Estimates, from a fitted model

# ML-estimated elastic stiffness c_11 [GPa]; ML-estimated ΔH_f [eV/atom]; ML-estimated atomic volume [Å³]; ML-estimated Young's modulus [GPa]
Cr2V, 350 -0.01 12.64 230
Mg0.8Hg0.2 (space group Fm-3m), 64 -0.13 21.9 55
Mo3Sb5.6Te1.4, 178 -0.16 22.5 150
As2Co2P3Pr3, 168 -1.2 19.95 130
AgBr0.94Cl0.06, 56 -0.51 24.2 23
NaCl0.94Br0.06, 48.1 -2.1 22.8 34
Cr0.07Ni0.93, 265 0.01 10.96 230
HfGe0.591Si1.379, 234 -0.62 16.70 230
LaMn6, 107 -0.07 16.19 110
Cr4Ga8Ho, 186 -0.25 15.69 160
Ta0.61Pt0.39, 408 -0.51 16.70 260
Cl5NaZr, 24.3 -2.1 27.4 18
Cu3F14Mn2Rb4, 97 -2.6 14.77 66
Mn0.13Fe0.87, 202 0.00 12.06 200
Cd3H10C2O10, 52 -1.1 10.06 35
Ti0.69V0.31, 143 -0.01 16.32 80
Al0.8Co5.62Fe0.7W0.88, 298 -0.13 11.59 270
Co5Si, 305 -0.20 11.01 220
Al2NiS4, 130 -1.1 18.37 76
Hf0.81Y0.19O1.909, 363 -3.9 11.96 240
Br2Se, 15.4 -0.21 32.6 15
Na0.6Co0.8Ni0.2O2, 198 -1.4 10.76 110
RhSF, 172 -1.1 14.85 90
WSi2.04Ge0.02, 425 -0.32 13.44 440
Sc0.95Pt0.05, 98 -0.25 24.2 77
AlCoHo, 143 -0.46 17.91 110
NaNiCl3, 44.5 -1.4 21.7 28
Al0.26Ga0.74As, 116 -0.47 22.6 110
LiO4RbSe, 47.4 -1.7 16.65 35
Sb4.73Te2.27Mo3, 175 -0.19 22.8 150
YMn0.95Ba0.05O3, 213 -3.0 11.96 180
BaCl3Li, 58 -2.6 23.8 45